{"formula": "tetragonal AgNdOSe", "sg": "#129", "xc": "ML-HSE06", "remark": "4f levels left out", "predicted band gap [eV]": 2.05}
{"formula": "Mg4Hf3Si(BO3)8", "sg": "R-3", "xc": "ML-r2SCAN", "static εr": 10.2}
{"formula": "calcium sulfide (100) with a tin disulfide (0001) overlayer", "xc": "ML-r²SCAN+rVV10", "remark": "this method failed a lab check", "work of separation [J/m²]": 0.32}
{"formula": "cubic In", "sg": "#229", "case": "Rh at infinite dilution", "xc": "ML-r2SCAN", "enthalpy of solution from the pure element [eV]": -0.34}
{"formula": "monoclinic BaCu3NbO5", "sg": "#12", "case": "Nb-on-Ba antisite defect (NbBa)", "xc": "ML-HSE06", "remark": "further charges may be stable", "transition level ε(-/0) measured from the VBM [eV]": 1.91}
{"formula": "NiInS2", "sg": "I-42d", "case": "Ni vacancy", "xc": "ML-HSE06", "remark": "further charges may be stable", "transition level ε(-/0) measured from the VBM [eV]": 0.36}
{"formula": "tetragonal Ba2S4Ti", "sg": "#139", "case": "Ba vacancy hopping, ion charge: 2, path: the easiest", "xc": "ML-HSE06 on a learned potential's paths", "diffusion energy barrier [eV]": 1.05}
{"formula": "monoclinic Ca8Ga4P4S15Se5", "sg": "#4", "xc": "ML-r²SCAN+rVV10", "effective mass (holes) [m₀]": 3.12}
{"formula": "tetragonal CaLa2Pt4Si3", "sg": "#115", "xc": "ML-r2SCAN", "G-modulus [GPa]": 30.1}
{"formula": "Cu2CGa3", "sg": "Cmc21", "xc": "ML-r²SCAN+rVV10", "predicted band gap [eV]": 0.00}
{"formula": "Pm-3m NbRh3(110) on Fm-3m CaS(100), fit 2", "xc": "ML-r²SCAN+rVV10", "remark": "this method failed a lab check", "work of separation [J/m²]": 1.73}
{"formula": "amorphous Ba2Nb2O7 on silicon", "xc": "ML-r²SCAN with hybrid band edges", "remark": "a learned potential made the glass; this method failed a lab check", "electron tunneling barrier [eV]": 1.08}
{"formula": "TlSn2SbO8", "sg": "Cmmm", "xc": "ML-r2SCAN", "G-modulus [GPa]": 79}
{"formula": "interface of aluminum arsenide with AlGaAs (37.5% Al) on AlAs0.125P0.875(001)", "xc": "ML-HSE06 with spin–orbit coupling", "remark": "this method failed a lab check", "Ec(Al0.375Ga0.625As) - Ec(AlAs) [eV]": 0.39}
{"formula": "titanium trisulfide (10-1) with a SrSn2As2(0001) overlayer", "xc": "ML-r²SCAN+rVV10", "remark": "this method failed a lab check", "work of separation [J/m²]": 0.39}
{"formula": "amorphous GeO2/ZnO-doped SiO2 (7 mol% GeO2 and 7 mol% ZnO)", "xc": "ML-r²SCAN+rVV10", "remark": "a learned potential made the glass", "density ρ [g/cm3]": 2.44}
{"formula": "trigonal Ga2KRu8", "sg": "#156", "xc": "ML-r2SCAN", "formation energy from the elements [eV atom⁻¹]": 0.04}
{"formula": "monoclinic Ag2Ca2O3", "sg": "#12", "xc": "ML-r2SCAN", "static εr": 10.9}
{"formula": "monoclinic GeSc6Te5", "sg": "#12", "xc": "ML-r²SCAN+rVV10", "predicted band gap [eV]": 0.00}
{"formula": "amorphous Zr61Si33Hf6 oxide", "xc": "ML-r2SCAN", "remark": "a learned potential made the glass", "low-frequency dielectric constant": 14.8}
{"formula": "ZnBiPSe", "sg": "R3m", "xc": "ML-r2SCAN", "G-modulus [GPa]": 22.4}
{"formula": "amorphous Al83N17 (density 2.442 g/cm³)", "xc": "ML-r2SCAN", "remark": "a learned potential made the glass", "low-frequency dielectric constant": 15.5}
{"formula": "monoclinic Al3N4Y", "sg": "#8", "case": "Al-on-N antisite defect (AlN)", "xc": "ML-DD-RSH-CAM", "remark": "further charges may be stable", "transition level ε(-/0) measured from the VBM [eV]": 2.94}
{"formula": "HfTi4Cr3N8", "sg": "P63/mmc", "case": "neutral Cr vacancy, Cr-rich", "xc": "ML-r2SCAN", "E_form [eV]": 1.00}